Machine-learning estimates, not calculations

We ran surrogate r2SCAN+rVV10 on hexagonal K₃Bi(0001) covered by tetragonal CuAu(001) (remark: this method failed a lab check: work of separation) and found that its W_sep is 1.15 J/m².
When P63/mmc PtSb(10-10) on Pm-3m NbIr3(100) is calculated with surrogate r2SCAN+rVV10, the W_sep is 3.11 J/m².
We ran surrogate r2SCAN+rVV10 on tetragonal Ti₅Si₄(100) covered by cubic HfN(100) and found that its W_sep is 2.68 J/m².
When ilmenite-type CaSnO₃(0001) covered by hexagonal CuS(0001) is calculated with surrogate r2SCAN+rVV10 (remark: this method failed a lab check: work of separation), the W_sep is 0.9 J/m².